Machine-learned estimates follow: all values approximate what the named method would give, and none is a calculation or measurement. Some random noise has been added.

The entry for a layer of Pb(001) on a substrate of Si-ended A15-type Mo3Si(110) with Mg at a dose of 6.9e14 cm^-2 sandwiched between them (remark: this method has passed no lab check, and failed one on pairs that react) records the ML-r2SCAN+rVV10 relaxed separation work as 1.25 J/m2.
The table lists the ML-r2SCAN interfacial segregation energy for ZrC on Si(110) with substitutional Be at the interface (remark: an idealized interface) as -2.3 eV.
If you need the interface segregation energy for the In_Si substitutional defect at the junction of PtGe and Si(001) (remark: an idealized interface), ML-r2SCAN gives -1.3 eV.
We consider O at a site normally held by Ge as a nearest neighbour of the Hf interstitial in germanium, for which the ML-HSE06 neutral-state binding energy is 3.10 eV.
When an interface holding O at 10.9 atoms per nm² between Cr(110) and anti-CdI2-type Ta2C(0001) (remark: this method has passed no lab check, and failed one on pairs that react) is treated with ML-r2SCAN+rVV10, the relaxed work of separation (impurity left on the energetically preferred surface) is about 1.8 J/m².
The predicted pairing energy (isolated neutral defects minus neutral pair, positive if bound) for GaP with one Sb atom in place of a host Ga atom sitting right next to the As-on-P substitution, using ML-HSE06, is 0.4 eV.
Applied to Al-ended 211 MAX-type Ti2AlC(0001) coated with NiAl(110), with N at a dose of 4.5e14 cm^-2 at the boundary (remark: this method has passed no lab check, and failed one on pairs that react), ML-r2SCAN+rVV10 gives the relaxed work of separation (impurity left on the energetically preferred surface) as 2.0 J/m2.
Estimated pairing energy (isolated neutral defects minus neutral pair, positive if bound) for a single Nb interstitial and a single Zr atom replacing Sn on neighbouring sites in SnO (ML-HSE06): -0.6 eV.
For the C_i defect with Te substituting for As as its nearest neighbour in zinc-blende BAs, we find the ML-HSE06 pair binding energy (energy of the isolated neutral defects minus that of the neutral pair) to be 1.0 eV.
The separation energy per unit area (after relaxation, impurity kept on the side that minimizes the energy) obtained with ML-r2SCAN+rVV10 for the Ru(0001)/V-ended aluminium diboride-type VB2(0001) stack with 3.7 atoms of S per square nanometre between the layers (remark: this method has passed no lab check, and failed one on pairs that react) is 2.9 J/m2.
In ML-r2SCAN, the relaxed work of adhesion associated with Al-ended 211 MAX-type Ti2AlN(0001) covered first with an amount of F equivalent to 1/2 ML and then with Co(0001) (remark: not checked against measurements) is 3.0 J/m2.
Entry for the defect in Ge made by adding the Hf interstitial to a vacancy whose nearest neighbours include two P: ML-HSE06 trap binding energy (last interstitial only, all species neutral, positive if trapped) = about 3.6 eV.
The entry for the 1NN complex of an extra Ta atom between lattice sites with the Cu interstitial in germanium records the ML-HSE06 complex binding energy (sum of the two neutral formation energies minus that of the neutral pair) as 0.8 eV.
Method: ML-r2SCAN+rVV10; property: relaxed separation work; structure: an overlayer of Ru(0001) on baryte-type BaSO4(100) with S at a dose of 8.4e14 cm^-2 at the buried interface (remark: this method failed a lab check: a work of adhesion's change between two substrates); value: 0.44 J/m2.
[ML-r2SCAN] The relaxed separation work (lower of the values for leaving the impurity on the film or on the substrate) for In(101) on N-ended TaN(0001) (tungsten carbide structure) with S at 4.5 atoms per nm² trapped beneath the film (remark: not checked against measurements) is 0.90 J/m2.
Question: For a defect pair in hexagonal La2O3 with one Te atom in place of a host O atom next to an extra Au atom between lattice sites, what is the complex binding energy (sum of the two neutral formation energies minus that of the neutral pair) in ML-HSE06? Answer: 0.2 eV.
System: a complex of the Cl_S substitutional defect and the O_S substitutional defect at nearest-neighbour separation in zinc-blende ZnS; functional: ML-HSE06; defect binding energy (pair and separate parts all uncharged, positive means bound): about 1.1 eV.
